Estimated by a model fitted to DFT

With surrogate r2SCAN+rVV10, we obtain for the SiO$_{2}$(001) (I$\bar{4}$2d)/Ba$_{3}$SiO$_{5}$(112) interface a work of separation of 1.52 J/m².
With surrogate r2SCAN+rVV10, we obtain for the Ag$_{3}$Sn(001)/Pb(100) interface a work of separation of 1.12 J/m².
With surrogate r2SCAN+rVV10, we obtain for the PrPt$_{2}$(100)/Bi$_{2}$SiO$_{5}$(110) interface (remark: this method failed a lab check: work of separation) a work of separation of 2.67 J/m².
With surrogate r2SCAN+rVV10, we obtain for I41/amd WB(001) on Pmmn Cu3Sn(001) a work of separation of 2.55 J/m².
Calculations on the hexagonal MoTe$_{2}$(0001)/TiPtGe(100) interface with surrogate r2SCAN+rVV10 yield a work of separation of 0.82 J/m².
With surrogate r2SCAN+rVV10, we obtain for the ThP(100)/Fe$_{2}$B(101) interface a work of separation of 2.69 J/m².
With surrogate r2SCAN+rVV10, we obtain for the Ag$_{3}$AsS$_{4}$(010)/BaSi$_{2}$O$_{5}$(100) interface a work of separation of 0.28 J/m².
Calculations on the Lu(10$\bar{1}$1)/Yb(111) interface with surrogate r2SCAN+rVV10 yield a work of separation of 2 J/m².
With surrogate r2SCAN+rVV10, we obtain for the Pd(100)/Nb$_{2}$GaC(0001) interface a work of separation of 5.64 J/m².
With surrogate r2SCAN+rVV10, we obtain for Pt-terminated delafossite-type PtCoO$_{2}$(0001) with a CoAl(110) overlayer (remark: this method has passed no lab check, and failed one on pairs that react) a work of separation of 5.69 J/m².
Calculations on the Bi$_{3}$Se$_{4}$(0001)/WB$_{2}$(0001) interface with surrogate r2SCAN+rVV10 yield a work of separation of 3.22 J/m².
With surrogate r2SCAN+rVV10, we obtain for thortveitite-type Y$_{2}$Si$_{2}$O$_{7}$(110) with a Sr(001) overlayer (remark: this method failed a lab check: a work of adhesion's change between two substrates) a work of separation of 0.82 J/m².
Calculations on the FeNi$_{3}$(110)/Sc$_{2}$C(0001) interface with surrogate r2SCAN+rVV10 yield a work of separation of 3.48 J/m².
Calculations on the fcc Co(100)/SnSe$_{2}$(0001) interface with surrogate r2SCAN+rVV10 (remark: this method failed a lab check: work of separation) yield a work of separation of 2.25 J/m².
Calculations on the VN(100)/RbI(100) interface with surrogate r2SCAN+rVV10 (remark: this method failed a lab check: work of separation) yield a work of separation of 0.36 J/m².
Calculations on matlockite-type LaOBr(001) with a Pt$_{3}$Sn(111) overlayer with surrogate r2SCAN+rVV10 (remark: this method failed a lab check: a work of adhesion's change between two substrates) yield a work of separation of 0.43 J/m².
With surrogate r2SCAN+rVV10, we obtain for the ZrTe(10$\bar{1}$0)/Pb(100) interface a work of separation of 0.53 J/m².
Calculations on the tetragonal YSi$_{2}$(101)/AuI(001) interface with surrogate r2SCAN+rVV10 (remark: this method failed a lab check: work of separation) yield a work of separation of 0.89 J/m².
Calculations on Fm-3m Co2MnSn(110) on R-3m Cs2O(10-14) with surrogate r2SCAN+rVV10 (remark: this method failed a lab check: work of separation) yield a work of separation of 0.93 J/m².
Calculations on the Ba$_{3}$MgNb$_{2}$O$_{9}$(11$\bar{2}$0)/BeTe(110) interface with surrogate r2SCAN+rVV10 yield a work of separation of 1.12 J/m².
Calculations on the NiB(010)/Sr$_{3}$P$_{4}$(100) interface with surrogate r2SCAN+rVV10 (remark: this method failed a lab check: work of separation) yield a work of separation of 1.78 J/m².
With surrogate r2SCAN+rVV10, we obtain for the Ni$_{3}$Sn$_{4}$(100)/Ac(111) interface a work of separation of 2.69 J/m².
With surrogate r2SCAN+rVV10, we obtain for Au(001) on SiO2(0001) (quartz structure) (remark: this method failed a lab check: a work of adhesion's change between two substrates) a work of separation of 0.35 J/m².
Calculations on the SnO$_{2}$(100)/Ga$_{3}$PO$_{7}$(11$\bar{2}$0) interface with surrogate r2SCAN+rVV10 yield a work of separation of 1.29 J/m².
Calculations on the LaCu$_{2}$(10$\bar{1}$0)/BaH$_{2}$(100) interface with surrogate r2SCAN+rVV10 (remark: this method failed a lab check: work of separation) yield a work of separation of 1.4 J/m².
Calculations on the Pb$_{2}$OClF(111)/LiBr(110) interface with surrogate r2SCAN+rVV10 yield a work of separation of 0.48 J/m².
With surrogate r2SCAN+rVV10, we obtain for anti-CdI2-type Nb$_{2}$C(0001) with a Ca(001) overlayer (remark: this method has passed no lab check, and failed one on pairs that react) a work of separation of 2.23 J/m².
With surrogate r2SCAN+rVV10, we obtain for the Ta$_{3}$N$_{5}$(001)/cubic LaAlO$_{3}$(110) interface a work of separation of 1.81 J/m².
With surrogate r2SCAN+rVV10, we obtain for P-6m2 MoC(10-10) on Pm-3n V3Sn(111) a work of separation of 4.81 J/m².
With surrogate r2SCAN+rVV10, we obtain for Fd-3m LiGa(111) on R-3m YOF(0001) (remark: this method failed a lab check: work of separation) a work of separation of 0.52 J/m².
Calculations on rutile-type SnO$_{2}$(101) with a Ca(001) overlayer with surrogate r2SCAN+rVV10 (remark: this method failed a lab check: a work of adhesion's change between two substrates) yield a work of separation of 3.37 J/m².
Calculations on the TaRu(110)/IrO$_{2}$(101) interface with surrogate r2SCAN+rVV10 yield a work of separation of 5.14 J/m².